Estimates for ideal, clean interfaces

ML-predicted r²SCAN+rVV10 predicts that Pb2ZrTiO6(110) (I4mm) [perovskite (100)] deposited on AlInP2(100) (P-4m2) [zincblende (110)] has a work of separation of 1.41 J/m2. ML-predicted r²SCAN+rVV10 predicts that NdOCl(001) (P4/nmm) deposited on Cu3TaSe4(100) (P-43m) has a work of separation of 0.53 J/m2.